Crystal; Symmetry; Case; Method; Remark; Result
Ta4AlC3(0001) (P63/mmc)/CdSiAs2(110) (I-42d) Schottky contact; -; -; ML-r2SCAN+rVV10 with HSE06 band edges; this method failed a lab check; n-SBH 0.4 eV
Ba1 F6 Sr1 Zn1; P-31c, no. 163; -; ML-r2SCAN; -; clamped-ion permittivity ε_∞ computed with the r2SCAN functional 2.1
Mo32 S63 Se1; P3m1, no. 156; -; ML-r2SCAN; -; predicted band gap 0.7 eV
interface of Sr0.5Pb0.5SnO3 with BaZr0.5Ti0.5O3 on a (001) BaSnO3 substrate; -; -; an ML model of a dielectric-dependent hybrid with spin–orbit coupling; this method failed a lab check; conduction band discontinuity ΔE_c (positive if higher in BaZr0.5Ti0.5O3) 0.5 eV
Ca1 Ga1 In2; P21, no. 4; -; ML-r2SCAN; -; unscreened plasma frequency 4.0 eV
Al2 B6 Co20 Mn1; Fm-3m, no. 225; V_Mn^0, Mn-rich conditions; ML-r2SCAN; -; energy of formation 1.7 eV
Ba2MgAlN3; P-1; interstitial Mg; ML-HSE06; further charges may be stable; trap level E_t − E_v (+1/0) 2.4 eV
In1 O1 Ti1; P-1, no. 2; -; ML-r2SCAN; -; unscreened plasma frequency 3.9 eV
Al4 Co2 Fe2 O14 Te1; Pc, no. 7; -; ML-r2SCAN; -; bulk elastic modulus 214 GPa
MoSe; P63mc; -; ML-PBEsol; -; rigidity modulus 20 GPa
B2 Cl2 H4 Sb8; C2/c, no. 15; -; ML-r2SCAN+rVV10; -; predicted band gap 1.0 eV
Ba2Nb5O9(001) (P4/mmm)/C(111) (Fd-3m) Schottky contact, fit 3; -; -; ML-r2SCAN+rVV10 with HSE06 band edges; this method failed a lab check; n-SBH 4.0 eV
Br5 Fr2 In1; I4mm, no. 107; -; ML-r2SCAN+rVV10; -; hole mass 2.6 m_e
Li7Mg3; Pmn21; (310) surface; ML-r2SCAN; -; electron work function 3.3 eV
Pd2Si(0001) (P-62m)/CdSe(110) (F-43m) Schottky contact; -; -; ML-r2SCAN+rVV10 with HSE06 band edges; this method failed a lab check; n-SBH 0.1 eV
Cu(001) coating on SrO(001); -; -; ML-r2SCAN+rVV10 with HSE06 band edges; -; n-SBH 2.2 eV